In1 Ir1 Sm4 [F-43m] by ML-r2SCAN meta-GGA => imaginary part of the dielectric constant due to interband transitions at 2 eV 18.1